Crystal	Space group	Theory	m_e* [m₀]
Cs₂ZnO₂	P-1, No. 2	ML-r2SCAN+rVV10	0.42
RbNa₂AgBr₄	Cmcm, No. 63	ML-r2SCAN+rVV10	0.38